These calculated values have been blurred a little, so none is exact

formula, case, theory, remark, result
polar orthorhombic HfO2, Ti on Hf's site next to interstitial H, approximate HSE06, some electrons of Ti_Hf–H_i(-6) may be the host's own; Ti_Hf–H_i(-6) may not be converged, equilibrium binding energy at the conduction band's bottom 0.6 eV
cuprite Cu2O, Cl occupying one O site immediately neighbouring one H atom in an interstitial position, approximate HSE06, the host may rearrange around Cl_O(-1); the host may rearrange around H_i(-1), association energy for Cl_O(-1) + H_i(-1) → Cl_O–H_i(-2) 1.39 eV